According to ML-DFT-r2SCAN, monoclinic Mg4CdSe5S (C2) has an electronic permittivity of 4.82. According to ML-DFT-HSE06, trigonal Ca3TeO2 (P-3m1) has an electronic permittivity of 4.66. At the ML-DFT-HSE06 level, rhombohedral K4LiRh3O8 (potassium lithium rhodium oxide) (R-3m) shows an electronic permittivity of 5.77. At the ML-DFT-HSE06 level, tetragonal La2GeTe4 (I-42d) shows an electronic permittivity of 13.1. According to ML-DFT-r2SCAN, orthorhombic LaDy2O6 (lanthanum dysprosium oxide) (Cmc21) has an electronic permittivity of 4.65. At the ML-r2SCAN+U and HSE06 level, cubic Li6NiF8 (lithium nickel fluoride) (Fm-3m) shows an electronic permittivity of 2.01. According to ML-DFT-r2SCAN, monoclinic LiLaMgWN4 (Pc) has an electronic permittivity by r2SCAN of 5.40. At the ML-DFT-HSE06 level, Ti5O8 (P1) shows an electronic permittivity of 6.62.